Estimates, from a fitted model

Columns: ML-estimated band gap [eV]; ML-estimated room-temperature thermal conductivity [W/(m K)]; ML-estimated static dielectric constant; ML-estimated enthalpy of formation ΔH_f [eV/atom]
Bi₃InO₆: 2.72 1.43 30.1 -1.3
IrSiSe: 1.23 12.7 20.4 -0.60
ZnHg₃Cl₄O₂: 2.79 0.60 9.5 -0.9
Ba₂PI: 1.89 1.17 12.4 -1.6
NiS₀.₂₅Se₀.₇₅ (P6₃/mmc, No. 194): 0.05 8.1 18.9 -0.42
Tl₀.₀₃Cu₀.₉₇GaTe₂ (I4̄2d, No. 122): 1.25 4.81 12.3 -0.36
Hg₃AsSe₄Cl: 2.15 0.369 22.1 -0.32
Al₂NiO₃F₂: 4.59 9.5 7.0 -3.1
GeSb: 0.63 17.5 20.5 -0.02
ErCuSe₀.₀₈O₁.₉₂: 3.34 3.45 10.2 -2.6
Cu₂AlSbS₄: 1.94 1.30 12.7 -0.64
Rb₂Hg₃S₄: 2.64 0.54 13.3 -0.69
Sn₀.₄Si₃.₆P₂.₆₅: 1.26 7.1 15.7 -0.20
Al₃Te₂S: 1.87 6.2 11.9 -0.67
SrP2H6O7: 7.86 1.87 5.7 -1.8
In₈S₁.₉₂Te₁₃.₀₈: 1.04 0.57 22.6 -0.37
AlTl2InSe4: 1.59 0.472 23.9 -0.69
Cd0.85Zn0.15GeAs2: 0.71 4.03 15.3 -0.13
KI₀.₉₇F₀.₀₃: 6.06 1.89 5.0 -1.7
NaZrCrO₄: 2.91 3.28 14.3 -2.9
InMnAsO₅: 2.84 3.93 10.3 -1.8
KRb₀.₀₄SbS₁.₉₆O₈: 4.62 1.63 11.9 -1.7
NdDyScNbO₇: 3.79 1.03 26.9 -3.6
CsFeO₂: 3.10 3.13 12.7 -1.8
Cs₀.₆Rb₁.₄ZrCl₆: 4.57 0.66 7.4 -2.3
Ba₂ZrS₉: 2.33 1.02 10.8 -1.4
Tl₅.₄K₀.₆CuTe₂O₁₀: 2.30 1.00 17.4 -1.0
Be₃Tl₂Mn₀.₁₂Ge₅.₈₈O₁₈: 3.77 3.74 7.8 -1.9
Ba₀.₈₅Ca₀.₁₅Al₄O₇: 6.26 3.34 10.1 -3.5
CrP0.97As0.03Se3: 0.98 3.22 12.4 -0.42
KFeGe₂O₆ (C2/c, No. 15): 2.67 4.10 9.3 -1.9
Na2Se5: 1.70 0.91 10.9 -0.54